Machine-learning estimates, not calculations

Pt3Ge2 (001) with an Y4C5 (100) overlayer; ML-predicted r2SCAN+rVV10; work of separation: 2.4 J/m²
Nb5B6 (010) with an Ir3Si (001) overlayer; ML-predicted r2SCAN+rVV10; work of separation: 5.69 J/m²
Pd2Ge (11-21) with a Bi3Se4 (0001) overlayer; ML-predicted r2SCAN+rVV10; work of separation: 0.96 J/m²
platinum (111) deposited on lithium carbonate (001); ML-predicted r2SCAN+rVV10 (remark: this method failed a lab check: a work of adhesion's change between two substrates); work of separation: 0.55 J/m²
Si3Ge (112) [diamond structure (110)] with a potassium selenide (110) overlayer; ML-predicted r2SCAN+rVV10; work of separation: 0.87 J/m²
Pnma Ir2Si(001) on R-3m CuCrO2(1-102); ML-predicted r2SCAN+rVV10 (remark: this method failed a lab check: work of separation); work of separation: 1.75 J/m²
Hf5Ge3 (10-10) with a Pt3Si (10-1) overlayer; ML-predicted r2SCAN+rVV10; work of separation: 4.9 J/m²
body-centered cubic tungsten (110) with a Pm (0001) overlayer; ML-predicted r2SCAN+rVV10; work of separation: 3.41 J/m²
hexagonal carbon (0001) with a vanadium nitride (100) overlayer; ML-predicted r2SCAN+rVV10; work of separation: 0.45 J/m²
Fm-3m Co2MnSn(111) on Pnma PtSi(101); ML-predicted r2SCAN+rVV10; work of separation: 3.71 J/m²
I41/amd WB(001) on Fd-3m Ag2MoO4(110); ML-predicted r2SCAN+rVV10 (remark: this method failed a lab check: work of separation); work of separation: 1.92 J/m²
R-3 ZnSnF6(01-12) on R-3 MgTiO3(01-12); ML-predicted r2SCAN+rVV10; work of separation: 1.22 J/m²
nickel arsenide (10-10) with a titanium carbide (100) overlayer; ML-predicted r2SCAN+rVV10; work of separation: 1.58 J/m²
Pm-3m VRh3(110) on C2/m HgCdO2(100); ML-predicted r2SCAN+rVV10 (remark: this method failed a lab check: work of separation); work of separation: 2.72 J/m²
Pm-3m FeRh(100) on Imm2 SrSi6N8(100); ML-predicted r2SCAN+rVV10 (remark: this method failed a lab check: work of separation); work of separation: 2.92 J/m²
copper gallium sulfide (101) with a Ru5Si3 (010) overlayer; ML-predicted r2SCAN+rVV10 (remark: this method failed a lab check: work of separation); work of separation: 1.96 J/m²
aluminum nitride (11-20) with a terbium (10-10) overlayer; ML-predicted r2SCAN+rVV10 (remark: this method failed a lab check: work of separation); work of separation: 2.43 J/m²
tetragonal yttrium disilicide (001) with a nickel diantimonide (101) overlayer; ML-predicted r2SCAN+rVV10; work of separation: 1.45 J/m²
V3Sb (100) with an indium (110) overlayer; ML-predicted r2SCAN+rVV10; work of separation: 2.6 J/m²
Be(0001) on MgO(110) (rock salt structure); ML-predicted r2SCAN+rVV10 (remark: this method failed a lab check: a work of adhesion's change between two substrates); work of separation: 1.79 J/m²
CuAu (101) deposited on ditungsten boride (101); ML-predicted r2SCAN+rVV10 (remark: this method has passed no lab check, and failed one on pairs that react); work of separation: 3.55 J/m²
Ti3AlC (100) with a copper (100) overlayer; ML-predicted r2SCAN+rVV10; work of separation: 3.03 J/m²
Pnma IrSi(011) on P63mc GaN(11-20); ML-predicted r2SCAN+rVV10 (remark: this method failed a lab check: work of separation); work of separation: 2.22 J/m²
Pm-3m TlCl(110) on Fd-3m La2Hf2O7(110); ML-predicted r2SCAN+rVV10; work of separation: 0.64 J/m²
SrPd5 (0001) with a titanium silicon carbide (0001) overlayer; ML-predicted r2SCAN+rVV10; work of separation: 5.7 J/m²
Pm-3m HoHg(100) on R-3c Ga2O3(0001); ML-predicted r2SCAN+rVV10 (remark: this method failed a lab check: work of separation); work of separation: 3.2 J/m²
Cmcm TaB(001) on Fd-3m TiW(110) [bcc (110)]; ML-predicted r2SCAN+rVV10; work of separation: 5.36 J/m²
R-3m RbTbSe2(0001) on Fm-3m MgO(100); ML-predicted r2SCAN+rVV10; work of separation: 0.2 J/m²
beryllium (0001) deposited on niobium disilicide (0001); ML-predicted r2SCAN+rVV10 (remark: this method has passed no lab check, and failed one on pairs that react); work of separation: 3.01 J/m²
VRh3 (100) with a LaZn (100) overlayer; ML-predicted r2SCAN+rVV10; work of separation: 4.15 J/m²
Ag2ZnSiS4 (010) with a PdCoO2 (0001) overlayer; ML-predicted r2SCAN+rVV10 (remark: this method failed a lab check: work of separation); work of separation: 2.21 J/m²
neodymium orthoborate (101) with a MgCu2 (100) overlayer; ML-predicted r2SCAN+rVV10 (remark: this method failed a lab check: work of separation); work of separation: 1.22 J/m²